Calculated results with some random noise added

Na in interstitial configuration in charge state +1 in GaSb in F-43m (zinc-blende) was studied in approximate r2SCAN, where its long-range migration barrier (in all three dimensions) equals 0.81 eV.
Within approximate HSE06, the nearest-neighbour pair of the O_i defect and N on the Si sublattice in silicon is found to have a (0/-1) level measured from the valence band maximum of 1.34 eV.
Aluminum substituting for zirconium next to titanium substituting for hafnium in HfZrO4 in Pc (an ordered alloy) was studied in approximate HSE06 (remark: the host may rearrange around Al_Zr–Ti_Hf(+1); the host may rearrange around Al_Zr–Ti_Hf(+2)), where its transition level above valence band (+2/+1) equals 0.93 eV.
A single Nb atom replacing Zr and a single Cl atom replacing O on neighbouring sites in monoclinic ZrO2 in P21/c was studied in approximate HSE06, where its fixed-charge binding energy for Cl_O(-1) + Nb_Zr(-1) → Cl_O–Nb_Zr(-2) equals 0.67 eV.
Within approximate HSE06, the Ca interstitial [+2] in β-Ga2O3 is found to have a migration energy (along [0 1 0]) of 1.03 eV.
Within approximate HSE06, magnesium substituting for tin in rutile SnO2 is found to have a transition level above valence band (0/-1) of 0.91 eV.
Within approximate HSE06, Hf on In's site next to W on In's site in InGaZnO4 in P2/m (an ordered alloy) (remark: Hf_In–W_In(+4) may not be converged) is found to have a distance of the +4/+3 level below the conduction band of 1.24 eV.
Within approximate HSE06, the Ti_Si-V_N complex in beta-Si3N4 in P63/m is found to have a transition level for -1/-2 relative to the VBM of 4.27 eV.
Cu_Al + V_Al complex in Al (fcc) was studied in approximate r2SCAN, where its migration enthalpy (in all three dimensions) equals 0.26 eV.
Mg substituting for Si paired with the S_O substitutional defect at nearest-neighbour distance in α-quartz SiO2 was studied in approximate HSE06, where its binding energy with the Fermi level at mid-gap equals 1.58 eV.
Within approximate HSE06, C occupying one B site in the first coordination shell of O substituting for N in cubic BN (remark: C_B–O_N(-3) has rearranged away from the named sites; some electrons of C_B–O_N(-3) may be the host's own) is found to have a ε(-1/-3) measured down from the conduction band edge of -0.61 eV.
The first-neighbour pair formed by a single O atom replacing C and one B atom in place of a host C atom in 4H-SiC was studied in approximate HSE06, where its binding energy of the pair in charge state -1 equals 0.61 eV.
Within approximate HSE06, the nearest-neighbour configuration of the H_i defect and a single O vacancy in m-HfO2 is found to have a E_C − ε(-1/-2) of 0.91 eV.
Within approximate HSE06, sulfur hopping via vacancies in TiO2 in P42/mnm (rutile, on O's site, paired with a vacancy of O, charge +2) is found to have a diffusion barrier (within the (0 0 1) plane) of 1.56 eV.
Within approximate HSE06, the 1NN complex of H at an interstitial site with the H_i defect in rhombohedral LaAlO3 (remark: at or just beyond a band edge in HSE06) is found to have a ε(0/-2) above the valence band maximum of 5.71 eV.
Within approximate HSE06, the Cr interstitial in charge state +2 in ZnSe in F-43m (zinc-blende, unpaired electrons: 4) is found to have a kinetic barrier to long-range diffusion (in all three dimensions) of 0.69 eV.
Within approximate HSE06, the nearest-neighbour pair of the Mg-on-Al substitution and C on the N sublattice in w-AlN is found to have a binding energy, neutral complex from neutral partners of 0.62 eV.
F on S's site next to Ti on Mo's site in molybdenite (MoS2) in P63/mmc was studied in approximate HSE06, where its binding energy associated with F_S(0) + Ti_Mo(-1) → F_S–Ti_Mo(-1) equals 1.02 eV.
Within approximate HSE06, the V_P defect immediately neighbouring a vacancy left by a missing Ga atom in zinc-blende GaP (remark: v_Ga can rearrange into a lower defect; v_P can rearrange into a lower defect) is found to have a pair binding energy at total charge -2 of 2.38 eV.
A complex of Zn substituting for Al and the Al monovacancy at nearest-neighbour separation in α-Al2O3 in R-3c was studied in approximate HSE06 (remark: Zn_Al–v_Al(0) can rearrange into a lower defect; Zn_Al–v_Al can rearrange into a lower defect; the host may rearrange around v_Al(+1); v_Al can rearrange into a lower defect), where its fixed-charge binding energy for Zn_Al(-1) + v_Al(+1) → Zn_Al–v_Al(0) equals 0.93 eV.
Within approximate r2SCAN, vacancy-assisted Ga on Au sites (with V_Au) in Au (fcc) is found to have a migration barrier (in all three dimensions) of 0.17 eV.
Al on the Ge sublattice with the V_Ge defect as its nearest neighbour in germanium was studied in approximate HSE06, where its pair binding energy for a Fermi level at the conduction band's bottom equals 0.62 eV.
Within approximate HSE06, In substituting for Ga with the Cd-on-Ga substitution as its nearest neighbour in wurtzite GaN in P63mc is found to have a transition level for 0/-1 relative to the VBM of 0.44 eV.
Within approximate HSE06, Pd_int, q = 0 in C in Fd-3m (diamond-cubic) is found to have a migration barrier (in all three dimensions) of 4.2 eV.
Pd atom at an interstitial site carrying total charge 0 in BeO in P63mc (wurtzite) was studied in approximate r2SCAN, where its migration barrier (within the (0 0 1) plane) equals 0.58 eV.
Migration of interstitial Mo in Y3Al5O12 in Ia-3d (garnet, charge +2, unpaired electrons: 2) was studied in approximate HSE06, where its energy barrier for diffusion (excluding formation) (in all three dimensions) equals 1.06 eV.
The O interstitial in charge state -2 in zinc-blende CdTe was studied in approximate HSE06 (remark: The lowest form's or the saddle's largest moves, in the smaller cell and then in HSE06, add up to over 0.8 Å, so HSE06's value is less sure), where its activation energy for migration (in all three dimensions) equals 1.35 eV.
A nearest-neighbor pair of a F interstitial and interstitial F in bixbyite In2O3 in Ia-3 was studied in approximate HSE06 (remark: F_i–F_i(+1) can rearrange into a lower defect; F_i–F_i can rearrange into a lower defect; F_i(+1) can rearrange into a lower defect; F_i can rearrange into a lower defect), where its stabilization energy of the pair in F_i(0) + F_i(+1) → F_i–F_i(+1) equals -0.14 eV.
Within approximate HSE06, the -2 state of the C_O-V_O pair in Y2O3 in Ia-3 (bixbyite) (remark: At the highest saddle the closed shell isn't the lowest electronic state) is found to have a migration energy (in all three dimensions) of 2.21 eV.
Within approximate r2SCAN, Ti on the Rh site paired with a Rh vacancy in Rh in Fm-3m (fcc) is found to have a rate-limiting migration barrier (in all three dimensions) of 1.95 eV.
Within approximate HSE06, the Al_La-O_i complex in hexagonal La2O3 is found to have a fixed-charge binding energy (q = 0) of -0.3 eV.
H in interstitial configuration in charge state +1 in SiGe, ordered as zinc blende (the real alloy is random) was studied in approximate r2SCAN, where its migration enthalpy (in all three dimensions) equals 0.52 eV.